Estimated by a model fitted to DFT

Within estimated r²SCAN+rVV10, P63/mmc Tc(10-11) on I41/amd HfSiO4(110) (remark: this method failed a lab check: work of separation) is found to have a work of separation of 1.56 J/m².

Hf₃Ge₂(110) grown on BaSnO₃(110) was studied in estimated r²SCAN+rVV10 (remark: this method failed a lab check: work of separation), where its work of separation equals 3.5 J/m².

GeSb₂Te₄(0001) grown on CdF₂(110) was studied in estimated r²SCAN+rVV10, where its work of separation equals 0.39 J/m².

Within estimated r²SCAN+rVV10, MgF₂(110) grown on BaAu₂P₄(011) is found to have a work of separation of 0.51 J/m².

CuMnAs(100) grown on TaSb₂(10-1) was studied in estimated r²SCAN+rVV10, where its work of separation equals 1.51 J/m².

a NiAl(110)/YVO₄(100) (zircon structure) stack was studied in estimated r²SCAN+rVV10 (remark: this method failed a lab check: a work of adhesion's change between two substrates), where its work of separation equals 0.75 J/m².

V₃Si(100) grown on MgTa₂O₆(100) was studied in estimated r²SCAN+rVV10 (remark: this method failed a lab check: work of separation), where its work of separation equals 2.19 J/m².

PtSb(10-10) grown on Rh(111) was studied in estimated r²SCAN+rVV10, where its work of separation equals 2.45 J/m².

BaI₂(100) grown on polar orthorhombic ZrO₂(110) was studied in estimated r²SCAN+rVV10, where its work of separation equals 0.48 J/m².

Within estimated r²SCAN+rVV10, K(100) grown on MnIr(112) is found to have a work of separation of 1.36 J/m².

AgYTe₂(001) grown on Cs₂PbCl₆(100) was studied in estimated r²SCAN+rVV10, where its work of separation equals 0.41 J/m².

P63/mmc NiSb(10-11) on Pm-3m CsPbBr3(110) was studied in estimated r²SCAN+rVV10 (remark: this method failed a lab check: work of separation), where its work of separation equals 0.68 J/m².